These calculated values have been blurred a little, so none is exact.

For the W_sep (unrelaxed) of a BaCr gate on amorphous Al2O3 (remark: a learned potential made the glass), approximate r2SCAN yields 2.04 J/m^2.
The approximate r2SCAN value of the W_sep (unrelaxed) for a crystalline Ta3Ag gate on amorphous ZrO2 (remark: a learned potential made the glass) is about 3.19 J/m^2.
Entry for a PdZn gate on amorphous SiO2 (remark: a learned potential made the glass): approximate r2SCAN W_sep (unrelaxed) = about 0.28 J/m^2.
Density functional theory with approximate r2SCAN+rVV10 puts the Wad (unrelaxed) for 1L WSi2N4 supported on Ti(11-20) at 0.9 J/m^2.
If approximate r2SCAN is used for crystalline HfMoC2 on amorphous ZrO2 with 4.5 O/nm² between them (remark: a learned potential made the glass), the resulting W_sep (unrelaxed) is about 3.7 J/m^2.
Applied to 1L ZrSe3 supported on VTe2, approximate r2SCAN+rVV10 gives the Wad (unrelaxed) as about 0.37 J/m^2.
Modelling a crystalline WC gate on amorphous HfO2, with 7 interfacial O atoms per nm² (remark: a learned potential made the glass) with approximate r2SCAN, one finds that the W_sep (unrelaxed) is about 2.8 J/m^2.
Approximate r2SCAN | a crystalline W3Ni gate on amorphous ZrO2 (remark: a learned potential made the glass) | W_sep (unrelaxed) | about 3.0 J/m^2
Based on approximate r2SCAN+rVV10, the Wad (unrelaxed) for 1L Sb2Te3 supported on VSe2 is estimated at about 0.01 J/m^2.
Q: What is the approximate r2SCAN+rVV10 Wad (unrelaxed) for 1L Bi2Te3 supported on Y(0001) (remark: the sheet didn't stay whole)? A: 3.47 J/m^2.
Note that the approximate r2SCAN W_sep (unrelaxed) for a crystalline HfWC2 gate on amorphous ZrO2, with 2 interfacial O atoms per nm² (remark: a learned potential made the glass) is about 3.90 J/m^2.
For the W_sep (unrelaxed) for AlHf on amorphous Al2O3 (remark: a learned potential made the glass), the approximate r2SCAN value is about 2.5 J/m^2.
If approximate r2SCAN is used for a crystalline AlOs gate on amorphous Al2O3, with 7 interfacial O atoms per nm² (remark: a learned potential made the glass), the resulting W_sep (unrelaxed) is 3.1 J/m^2.
Approximate r2SCAN puts the W_sep (unrelaxed) for a Sc3Ir gate on amorphous HfO2 (remark: a learned potential made the glass) at 3.9 J/m^2.
